# Properties predicted by machine learning (not simulated directly)

According to ML-DFT (r2SCAN), monoclinic BiLiAs$_2$O$_7$ (space group C2, monoclinic) has an energy of formation of -1.5 eV per atom.
According to ML-r2SCAN+rVV10, a Fm-3m Ir(100)/I4/mmm MoSi$_2$(001) stack, fit 2 (remark: this method failed a lab check) has a work of separation of 5.9 J/m².